Surrogate-model predictions

crystal, method, work per unit area to separate the interface into two free surfaces [J/m2]
Pnma TcP3(100) on Cc Ga2Se3(010), estimated r2SCAN+rVV10, 0.86
Gd2BiO2(001) (I4/mmm) covered by MoC(10-11) (P-6m2), estimated r2SCAN+rVV10, 3.04